Machine-learning estimates, not calculations

Within estimated HSE, a defect pair of interstitial O and Mg substituting for Hf in monoclinic HfO<sub>2</sub> in P2<sub>1</sub>/c, monoclinic (remark: shallow levels aren't counted) is found to have a (0/-2) CTL above the VBM of 1.73 eV.
Pd on Ge's site next to interstitial H in zinc-blende SiGe in F-43m (an ordered alloy) was studied in estimated HSE (remark: shallow levels aren't counted), where its (-1/-2) CTL above the VBM equals 1.08 eV.
A defect pair of an interstitial Mn atom and a substitutional Pt atom in Si was studied in surrogate HSE (remark: shallow levels aren't counted), where its (+1/0) CTL above the VBM equals 0.67 eV.
Within ML-predicted HSE, a defect pair of an O-on-Si antisite defect and Ge substituting for Si in zircon (ZrSiO<sub>4</sub>) (remark: shallow levels aren't counted) is found to have a (+1/0) CTL above the VBM of 1.99 eV.
Within ML-estimated HSE, Cd on Al's site next to Na on Al's site in wurtzite AlN in P63mc (remark: shallow levels aren't counted) is found to have a (0/-1) CTL above the VBM of 1.04 eV.
A defect pair of an interstitial Cu atom and Nb substituting for Al in alpha-Al<sub>2</sub>O<sub>3</sub> in R-3c, rhombohedral was studied in ML-predicted HSE (remark: shallow levels aren't counted), where its (+3/+2) CTL above the VBM equals 3.25 eV.
A defect pair of Re substituting for Ga and Ca substituting for Ga in monoclinic Ga<sub>2</sub>O<sub>3</sub> was studied in ML-HSE (remark: shallow levels aren't counted), where its (+2/+1) CTL above the VBM equals 1.83 eV.
A defect pair of an interstitial N atom and F substituting for O in quartz (SiO<sub>2</sub>) in P3<sub>2</sub>21, trigonal was studied in ML-estimated HSE (remark: shallow levels aren't counted), where its (+1/0) CTL above the VBM equals 1.34 eV.
Mg on Si's site next to S on C's site in 4H-SiC in P63mc was studied in ML-predicted HSE (remark: shallow levels aren't counted), where its (+1/0) CTL above the VBM equals 0.34 eV.
Within ML-estimated HSE, a defect pair of Zr substituting for Ca and O substituting for F in fluorite CaF<sub>2</sub> (remark: shallow levels aren't counted) is found to have a (0/-1) CTL above the VBM of 8.37 eV.
A defect pair of S substituting for O and Mg substituting for Hf in zircon-type HfSiO<sub>4</sub> was studied in surrogate HSE (remark: shallow levels aren't counted), where its (+4/+2) CTL above the VBM equals 0.68 eV.
F on O's site next to Sc on Zr's site in HfZrO4 in Pc (an ordered alloy) was studied in ML-estimated HSE (remark: shallow levels aren't counted), where its (0/-2) CTL above the VBM equals 5.44 eV.
Within ML-HSE, a defect pair of interstitial O and S substituting for O in monoclinic ZrO<sub>2</sub> (remark: shallow levels aren't counted) is found to have a (+6/+4) CTL above the VBM of 0.65 eV.
A defect pair of Sb substituting for Ge and Nb substituting for Ge in rutile GeO<sub>2</sub> in P4<sub>2</sub>/mnm, tetragonal was studied in ML-HSE (remark: shallow levels aren't counted), where its (+1/0) CTL above the VBM equals 3.73 eV.
Within ML-predicted HSE, Cu on Ce's site next to interstitial Na in ceria (CeO2) in Fm-3m (remark: shallow levels aren't counted) is found to have a (0/-1) CTL above the VBM of 1.36 eV.
A defect pair of Mg substituting for Sn and Ca substituting for Sn in rutile SnO<sub>2</sub> was studied in ML-HSE (remark: shallow levels aren't counted), where its (-2/-3) CTL above the VBM equals 2.09 eV.
Within ML-predicted HSE, a defect pair of Y substituting for Mg and F substituting for O in MgO (remark: shallow levels aren't counted) is found to have a (+2/+1) CTL above the VBM of 5.69 eV.
A defect pair of Ta substituting for Ga and Sn substituting for Ga in GaP was studied in surrogate HSE (remark: shallow levels aren't counted), where its (+1/0) CTL above the VBM equals 1.97 eV.
Within ML-predicted HSE, a defect pair of P substituting for N and Na substituting for Ga in GaN (remark: shallow levels aren't counted) is found to have a (0/-1) CTL above the VBM of 1.18 eV.
Within surrogate HSE, a defect pair of Ge substituting for In and B substituting for In in bixbyite In<sub>2</sub>O<sub>3</sub> (remark: shallow levels aren't counted) is found to have a (+2/+1) CTL above the VBM of 0.58 eV.
A defect pair of an interstitial vanadium atom and Ga substituting for W in 2H-WS<sub>2</sub> was studied in estimated HSE (remark: shallow levels aren't counted), where its (0/-1) CTL above the VBM equals 0.55 eV.
Within ML-estimated HSE, a defect pair of W substituting for Si and F substituting for O in Si<sub>2</sub>N<sub>2</sub>O in Cmc2<sub>1</sub>, orthorhombic (remark: shallow levels aren't counted) is found to have a (+1/0) CTL above the VBM of 3.73 eV.
I on N's site next to interstitial Be in beta-Si3N4 in P63/m was studied in ML-estimated HSE (remark: shallow levels aren't counted), where its (0/-2) CTL above the VBM equals 5.12 eV.
Within surrogate HSE, Fe on Ge's site next to a vacancy of Ge in diamond-cubic Ge in Fd-3m (remark: shallow levels aren't counted) is found to have a (0/-1) CTL above the VBM of 0.14 eV.